These calculated values have been blurred a little, so none is exact

With approximate HSE06, we obtain for Al on Si's site next to Mg on Si's site in 4H-SiC (space group P63mc) a 0/-1 level, VBM-referenced of 0.69 eV.
With approximate HSE06, we obtain for F on O's site next to a vacancy of O in α-Al2O3 a transition level above valence band (+3/+2) of 3.52 eV.